A fitted model's guesses (not first-principles results):

triclinic TlCo<sub>2</sub>AgF<sub>8</sub> (space group P1, no. 1); ML-r2SCAN+U; formation energy: -2.00 eV per atom
tetragonal YFeRuAs<sub>2</sub> (space group I-4m2, no. 119); ML-r2SCAN meta-GGA; formation energy: -0.67 eV per atom
triclinic C<sub>13</sub>H<sub>21</sub>ClO<sub>4</sub> (space group P-1, no. 2); ML-r2SCAN+rVV10; formation energy: -0.30 eV per atom
cubic Zn<sub>2</sub>NiPdPt<sub>3</sub> (space group Pm-3m, no. 221); ML-r2SCAN meta-GGA; formation energy: -0.37 eV per atom
tetragonal Sc<sub>2</sub>MoMn (space group P4mm, no. 99); ML-r2SCAN meta-GGA; formation energy: 0.05 eV per atom
C14H10N4O6Zn (space group P-1); ML-r2SCAN+rVV10; formation energy: -0.35 eV per atom
orthorhombic TiTeO<sub>4</sub> (space group Pbcm, no. 57); ML-r2SCAN meta-GGA; formation energy: -2.17 eV per atom
tetragonal NaPt<sub>4</sub>Ge<sub>4</sub> (space group I422, no. 97); ML-r2SCAN meta-GGA; formation energy: -0.42 eV per atom